Estimates, from a fitted model

Columns: ML-estimated bandgap [eV]; ML-estimated shear modulus [gigapascals]; ML-estimated highest phonon frequency [cm-1]; ML-estimated enthalpy of formation [eV/atom]; ML-estimated room-temperature thermal conductivity [W/(m K)]
Co₃Sn₀.₉₆In₁.₀₄S₂ [No. 166]: 0.32 60 402 -0.40 2.6
BiIO₂Zn: 2.8 21.9 591 -1.25 1.1
Be₄Rb₅F₁₃: 10.1 12.9 818 -3.38 1.6
In₅CuO₈: 2.0 55 661 -1.74 7.2
Ba₁.₆Sr₀.₄CaTeO₆: 4.1 66 754 -2.71 2.2
MgMnO2: 4.3 86 470 -2.58 9
Ca₂SiTe₂Se₂: 1.8 17.4 440 -1.30 1.0
Tl6Cl4O: 2.5 7.6 343 -0.94 0.39